formula & space group & system & functional & remark & result \\
\hline
Zn2Sn2As3P & C2 & (130) surface & ML-r2SCAN+rVV10 & - & ionization energy 5.12 eV \\
Y6As3P2Ir3Pt5 & Pmmm & - & ML-r2SCAN+rVV10 & - & estimated band gap 0.00 eV \\
RuGa contact to Si(001), with interfacial Sc & - & - & ML-r2SCAN with HSE06 band edges & this method failed a lab check & electron Schottky barrier 0.53 eV \\
Ti3V2Si3 & P6_3/mcm & (10-12)-oriented surface & ML-r²SCAN & - & electron work function 4.25 eV \\
Cu2CdSiTe4 & I-42m & Cr-for-Cu substitution & ML-DD-RSH-CAM & further charges may be stable & ε(+/0) − E_v 0.78 eV \\
NbRh & P4/mmm & - & ML-r²SCAN & - & bulk elastic modulus 240 GPa \\
AlP0.6875Sb0.3125/Al0.9375Ga0.0625As0.25P0.75 on GaAs(001) & - & - & ML-HSE06 with spin–orbit coupling & this method failed a lab check & valence band step from Al0.9375Ga0.0625As0.25P0.75 to AlP0.6875Sb0.3125 0.62 eV \\
Hf3Fe2Si4 & Pmmm & - & ML-r²SCAN & - & plasma frequency 2.16 eV \\
AgCrO4 & P2_1/c & - & ML-HSE & - & static k value 10.6 \\
NaF(100)/orthorhombic BaTiO3(100) heterojunction & - & - & ML-r2SCAN+rVV10 with HSE06 band edges & - & valence band step from BaTiO3 to NaF -2.44 eV \\
chalcopyrite CuBS2 & - & P-for-S substitution, in the growth that favours it most & ML-r2SCAN with HSE06 band edges & further charges may be stable & formation energy ΔE_f with the Fermi level at the center of the bandgap 0.79 eV \\
BaNaIn6AsO13 & P-1 & at 300 K & ML-r²SCAN & - & isotopically pure lattice thermal conductivity 2.94 W/(m K) \\
amorphous Si25Ta7.9Y2.9O45N19.3 & - & - & ML-HSE & a learned potential made the glass & estimated band gap including tail states 3.57 eV \\
Rb6BaBr8 & R-3 & - & ML-r2SCAN+rVV10 & - & effective mass of holes 11.8 m_0 \\
amorphous Hf26.4Al5.6La2.8O65.3 & - & - & ML-r²SCAN & a learned potential made the glass & static relative permittivity 18.2 \\
Ba2Ag2Se3 & C2/m & at 300 K & ML-r²SCAN & - & isotopically pure lattice thermal conductivity 0.65 W/(m K) \\